{"compound": "monoclinic PON", "space_group": "P21", "system": "at 300 K", "method": "ML-r2SCAN meta-GGA", "lattice thermal conductivity κ_pure of isotopically pure material [W/mK]": 29}
{"compound": "tetragonal CuRbSiSe3", "space_group": "P4cc", "system": "temperature: 300", "method": "ML-r2SCAN meta-GGA", "average LTC at 300 K excluding isotope scattering, from r2SCAN Boltzmann transport calculations [W/mK]": 0.5}
{"compound": "monoclinic rubidium lead zinc bromide RbPbZnBr5", "space_group": "C2/c", "system": "at 300 K", "method": "ML-r²SCAN+rVV10", "lattice thermal conductivity κ_pure of isotopically pure material [W/mK]": 0.4}
{"compound": "tetragonal Ga4SiSb2Te", "space_group": "I-42m", "system": "at 300 K", "method": "ML-r²SCAN+rVV10", "lattice thermal conductivity κ_pure of isotopically pure material [W/mK]": 14}
{"compound": "trigonal B22P3S4", "space_group": "P-3m1", "system": "temperature: 300", "method": "ML-r2SCAN meta-GGA", "average LTC at 300 K excluding isotope scattering, from r2SCAN Boltzmann transport calculations [W/mK]": 110}
{"compound": "tetragonal cesium cadmium phosphide CsCd4P3", "space_group": "P4/mmm", "method": "ML-r²SCAN+rVV10", "average LTC at 300 K excluding isotope scattering, from r2SCAN Boltzmann transport calculations [W/mK]": 1.4}
{"compound": "orthorhombic ScLiP2S6", "space_group": "Fdd2", "system": "at 300 K", "method": "ML-r2SCAN meta-GGA", "lattice thermal conductivity κ_pure of isotopically pure material [W/mK]": 1.5}
{"compound": "Ag3NSO3", "space_group": "C2", "method": "ML-r2SCAN meta-GGA", "average LTC at 300 K excluding isotope scattering, from r2SCAN Boltzmann transport calculations [W/mK]": 0.9}